ML-r²SCAN gives the (201) face of tetragonal Ti4TaAl3 in P4/mmm a work function of 4.3 eV.
ML-r²SCAN+rVV10 with HSE06 band edges predicts that a Rh(001) coating on LiGaO2(010) has an electron barrier of 1.9 eV.
ML-r²SCAN gives monoclinic V3Te2Se2 in C2/m an estimated band gap of 0.0 eV.
an ML model of a learned potential predicts that amorphous Ga26S74 has a density of 2.7 g/cm³.